Surrogate-model predictions for known or invented materials (not simulated directly)

[ML-DFT (r2SCAN)] Ir3Pd (R-3m): visible light transmittance of a 10 nm film = 11.1 %
[ML-HSEsol] La2ZnS4 (Cmce): estimated minimum direct band gap = 2.21 eV
[ML-DFT (r2SCAN)] Y5Ga2N (I4/mcm): reflectivity at the dip wavelength = 37.5 %
[ML-r2SCAN+SOC] Cs2RbLi6Br9 (P-1): spin splitting ΔCB = 0.0 meV
[ML-DFT (r2SCAN)] Zr4CoAuZn2 (Pm): density of states at the Fermi energy = 0.65 per eV per atom
[ML-DFT (r2SCAN)] SrAu2Si (Cmcm): reflectivity (633 nm) = 46.6 %
[ML-r2SCAN+rVV10] BeP2 (beryllium diphosphide) (I4122), for T = 300 K: median relaxation time of heat-carrying phonons = 42 ps
[ML-r2SCAN with HSE06's shift] amorphous Al54N21H25 at 1.816 g/cm³ (remark: a learned potential made the glass; this method failed a lab check): refractive index n at λ = 633 nm = 2.406
[ML-r2SCAN+rVV10] Ba2BeAg2Ge3Te2Se6 (C2): stiffness matrix element C66 = 15.2 GPa
[ML-r2SCAN+rVV10 shifted to the HSE06 gap] C6H14N4S2 (C2/m): ideal solar cell efficiency for a 0.5 μm thick absorber with direct absorption only = 0.0 %
[ML-r2SCAN shifted to the HSE06 gap] Ca3SnS4 (Pm-3m): n at 589 nm = 2.94
[ML-DFT (r2SCAN)] Y2PdSc (Amm2): estimated Eg^SOC = 0.00 eV
[ML-r2SCAN+rVV10] C18H26N4O10S2 (P-1): splitting between the lowest and second-lowest conduction bands = 0.31 eV
[ML-DFT (r2SCAN)] ZrSn (P213): imaginary part of the dielectric constant due to interband transitions at 0.75 eV = 34.7
[ML-DFT (r2SCAN)] BaNiAuGe (P-6m2): lowest plasmon frequency = 10.5 eV
[ML-r2SCAN+SOC] C5H3N3O2 (P21/c): CB spin-splitting coefficient α = 0.0000 eV Å
[ML-DFT (r2SCAN)] GdPtSbO6 (P312): splitting between the lowest CB and the next like-spin CB = 0.16 eV
[ML-DFT (r2SCAN)] Ti2CTe (R3m): stiffness matrix element C12 = 78 GPa
[ML-r2SCAN+rVV10 with HSE06 band edges] Sb8Se3S9 (P-1), point defect Br_Se, growth conditions giving the lowest defect formation energy (remark: further charges may be stable): E_f(q = +1, EF = E_VBM) = -0.66 eV
[ML-DFT (r2SCAN)] ZrRhSbY (I-4m2): ρλ figure of merit along the worst transport axis = 26.8 ×10⁻¹⁶ Ω m²
[ML-DFT (r2SCAN)] VW2 (I4/mcm): smallest principal Drude plasma energy ħω_p = 6.53 eV
[ML-r2SCAN+U+rVV10 shifted to the HSE06 gap] MnBeVBr6 (C2/m): n at 589 nm = 1.93
[ML-DFT (r2SCAN)] In8GaFe2Pd18 (P-31m): width of the hyperbolic region = 0.000 eV
[ML-DFT (r2SCAN)] Ba3Ga2Ni4 (C2/m): Debye temperature (ΘD) = 186 K